A fitted model's guesses for real and hypothetical materials:

CoPdCu in Pmmn, (111) surface / ML-r²SCAN / vacuum work function: 4.71 eV
monoclinic zinc bichromate in P2_1 / ML-r²SCAN / effective hole mass: 8.8 m0
monoclinic Sr2ZnAsP in P2_1/m / ML-r²SCAN / E_f: -1.11 eV atom⁻¹
La2TiP2O8 in I41/amd / ML-HSE06 / high-frequency dielectric constant: 3.56